At the ML-DFT (r2SCAN) level, monoclinic Zn4Ca5 [#12] shows an elastic stiffness constant C13 of 24 GPa.